- monoclinic Mg2PtGa (space group P21/m): ML-r2SCAN+rVV10 estimated E_g 0.0 eV
- rhombohedral WSi12P6(21-34) (space group R-3): ML-RPBE RPBE adsorption energy of CO -0.8 eV